A fitted model's guesses for materials that may not exist

Zn0.5Cd0.5S/Ge heterojunction grown on Si(001)
functional: ML-HSE06+SOC
remark: this method failed a lab check
VBO (Zn0.5Cd0.5S − Ge): -2.05 eV